Surrogate-model predictions

## tetragonal SrTiO3, Sc at a site normally held by Ti in the first coordination shell of Co at an interstitial site
estimated HSE06 results
binding energy (positive if they attract) (Fermi level at the host's own trapped hole's level): 0.23 eV

## Cu2O (Pn-3m), N on O's site next to Y on Cu's site
ML-HSE06 results
energy gain upon N_O(-1) + Y_Cu(+2) → N_O–Y_Cu(+1): 1.47 eV

## ZrO2 (P21/c), Mo migration by the interstitial mechanism, monoclinic, charge +1
surrogate r2SCAN results
migration enthalpy: 2.67 eV

## InGaAs2 (P-4m2), migration of interstitial tungsten, ordered zinc-blende, charge +6
ML-predicted r2SCAN results
migration enthalpy: 2.07 eV

## bixbyite Sc2O3, single N atom replacing O adjacent to In substituting for Sc
surrogate HSE06 results
binding energy (positive if they attract) (between neutral defects): 0.2 eV

## polar orthorhombic HfO2, first-neighbour pair formed by one K atom in place of a host Hf atom and substitutional Si on the Hf site
surrogate HSE06 results
complex binding energy with E_F at mid-gap: 1.24 eV

## α-Al2O3, Ca substituting for Al next to Be occupying one Al site
estimated HSE06 results
binding energy (positive if they attract) (Be_Al(+1) + Ca_Al(+1) → Be_Al–Ca_Al(+2)): 0.88 eV

## molybdenite (MoS2) (P63/mmc), carbon in place of one molybdenum atom paired with lanthanum on the molybdenum site
ML-estimated HSE06 results
remark: shallow levels aren't counted
0/-1 level, VBM-referenced: 0.47 eV